Crystal & Space group & Case & Functional & Result \\
\hline
orthorhombic MgCoCu & Amm2, #38 & (001) facet & an ML model of the study of adsorption in HSE06+D4 (starting from r2SCAN's structures) & H adsorption energy (HSE06+D4) -0.6 eV \\
SmRh3B2 & P6/mmm & (10-11) surface & ML-r2SCAN & DFT-r2SCAN CO adsorption energy -2.2 eV \\
monoclinic Ti$_{2}$Se$_{3}$ & C2/m, #12 & (10$\bar{1}$) facet & ML-RPBE & H adsorption energy (RPBE) 0.6 eV \\
trigonal Hf$_{22}$N$_{23}$ & P$\bar{3}$m1, #164 & (01$\bar{1}$2) facet & an ML model of the study of adsorption in HSE06 (starting from r2SCAN+rVV10's structures) & adsorption energy E$_{ads}$ of H at the HSE06 level -0.8 eV \\
tetragonal Ga$_{2}$GeSe & I$\bar{4}$2d, #122 & (110) facet & an ML model of the study of adsorption in HSE06 (starting from r2SCAN's structures) & HSE06 adsorption energy of CO -0.3 eV \\
trigonal Mg$_{4}$Tc$_{3}$N$_{4}$ & P$\bar{3}$m1, #164 & (0001) facet & an ML model of the study of adsorption in HSE06+D4 (starting from r2SCAN's structures) & CH$_{3}$ adsorption energy (HSE06+D4) 0.1 eV \\
Ir5As2 & C2/m & (112) surface & ML-r2SCAN & DFT-r2SCAN CO adsorption energy -2.3 eV \\
SrY2Ge2N & Cmcm & (010) surface & ML-RPBE & O adsorption energy (RPBE) -0.9 eV \\
triclinic MoAs$_{2}$S & P$\bar{1}$, #2 & ($\bar{1}$13) facet & ML-r2SCAN & energy of hydrogen adsorption with the regularized-restored SCAN (r²SCAN) functional -0.2 eV \\
tetragonal Mn$_{4}$Ni$_{4}$SnGe$_{3}$Rh$_{4}$ & P$\bar{4}$m2, #115 & (100) facet & ML-r2SCAN & DFT-r2SCAN NH$_{3}$ adsorption energy -0.9 eV \\
orthorhombic Na$_{2}$Se$_{3}$ & Pmmn, #59 & (001) facet & an ML model of the study of adsorption in HSE06 (starting from r2SCAN's structures) & HSE06 adsorption energy of CO -0.1 eV \\
monoclinic Sr$_{3}$Ga$_{2}$Ge$_{2}$ & C2/m, #12 & (112) facet & an ML model of the study of adsorption in HSE06+D4 (starting from r2SCAN's structures) & N adsorption energy (HSE06+D4) -0.2 eV \\
orthorhombic Dy$_{2}$Rh$_{3}$Sn$_{5}$ & Ibam, #72 & (010) facet & ML-r2SCAN & energy of fluorine adsorption with the regularized-restored SCAN (r²SCAN) functional -1.9 eV \\
rhombohedral LiH$_{3}$RuO$_{6}$ & R$\bar{3}$c, #167 & (01$\bar{1}$2) facet & ML-RPBE & H adsorption energy (RPBE) -1.1 eV \\
trigonal Hf$_{5}$GeN$_{6}$ & P$\bar{3}$m1, #164 & (10$\bar{1}$0) facet & an ML model of the study of adsorption in HSE06 (starting from r2SCAN's structures) & adsorption energy E$_{ads}$ of H at the HSE06 level -0.8 eV \\
monoclinic Zn$_{7}$SnTaO$_{4}$N$_{5}$ & Cc, #9 & (010) facet & ML-r2SCAN & energy of hydrogen adsorption with the regularized-restored SCAN (r²SCAN) functional -0.8 eV \\
monoclinic Ba$_{12}$Hf$_{6}$Ga$_{5}$N$_{7}$ & C2/m, #12 & (001) facet & an ML model of the study of adsorption in HSE06+D4 (starting from r2SCAN's structures) & H adsorption energy (HSE06+D4) -0.7 eV \\
GdHg11PSe4S7 & Cm & (010) surface & ML-r2SCAN & energy of fluorine adsorption with the regularized-restored SCAN (r²SCAN) functional 0.0 eV \\
orthorhombic NaCr$_{2}$N$_{3}$ & Cmc2$_{1}$, #36 & (100) facet & ML-RPBE & H adsorption energy (RPBE) -0.4 eV \\
BeS & F-43m & (110) surface & ML-RPBE & H adsorption energy (RPBE) 1.8 eV \\
YCu3As4O12 & Im-3 & (111) surface & ML-RPBE & H adsorption energy (RPBE) -0.5 eV \\
tetragonal Hf$_{2}$WPd & P4/mmm, #123 & (111) facet & ML-BEEF-vdW, on RPBE's structures & O adsorption energy (BEEF-vdW) -2.7 eV \\
PbSm2Se4 & I-42d & (100) surface & an ML model of the study of adsorption in HSE06+D4 (starting from r2SCAN+rVV10's structures) & CO adsorption energy (HSE06+D4) -0.5 eV \\
cubic Ir$_{3}$In & Pm$\bar{3}$m, #221 & (100) facet & ML-r2SCAN & energy of fluorine adsorption with the regularized-restored SCAN (r²SCAN) functional -0.1 eV \\